These calculated values have been blurred a little, so none is exact.

Result for a C–In defect pair (C_Ge–In_Ge) in alpha-germanium, approximate HSE06 hybrid DFT level, binding energy (positive if they attract) (Fermi level at mid-gap): 0.86 eV.
The hole barrier from the first layer into the second obtained with approximate dielectric-dependent hybrid + spin-orbit coupling for the β-Ga1.75Al0.25O3/β-Ga0.75Al1.25O3 heterojunction on a (−201) β-Al1.25Ga0.75O3 substrate (remark: this method failed a lab check: barrier for holes) is about 0.38 eV.
With exchange and correlation described by approximate HSE06 hybrid DFT, the binding energy (positive if they attract) (between neutral defects) for a B–N defect pair (B_Ga–N_As) in zinc-blende gallium(III) arsenide is -0.38 eV.
Based on approximate r2SCAN meta-GGA, the migration barrier (in all three dimensions) for W migration by the vacancy mechanism in TiC (Fm-3m, rock-salt, on Ti's site, paired with a vacancy of Ti) (remark: The C atoms round a vacancy of Ti can bond to each other in many ways, of which a search meets only some) is estimated at 7.29 eV.
The approximate HSE06 hybrid DFT number for the transition level below conduction band (+1/-1) of Cl on the Te site in zinc telluride (F-43m) (remark: the host may rearrange around Cl_Te(-1)) is about 0.4 eV.
The vacancy formation energy for vacancy-mediated Ru diffusion on the Al sublattice in aluminum (Fm-3m, fcc), according to approximate r2SCAN meta-GGA, is 0.42 eV.
In approximate r2SCAN meta-GGA, the segregation energy at the deepest site associated with Be in the Au matrix (T = 800 K) is -0.78 eV.
When a P–N defect pair (P_C–N_i) in 4H-silicon carbide (P6_3mc) (remark: N_i can rearrange into a lower defect) is treated with approximate r2SCAN meta-GGA, the binding energy (positive if they attract) (P_C(+1) + N_i(-1) → P_C–N_i(0)) is about 0.34 eV.
With approximate r2SCAN meta-GGA, the segregation energy (from the interior of In0.25Ga0.75As) for Cd substituting for Ga or In at the In0.25Ga0.75As/GaAs(001) interface (1.56×10¹⁴ per cm²) is about 0.1 eV.
Checked the approximate HSE06 hybrid DFT transition level above valence band (+2/0) for a N–H defect pair (N_O–H_i) in A-lanthana (remark: the host may rearrange around N_O–H_i(+2)) and got 1.58 eV.
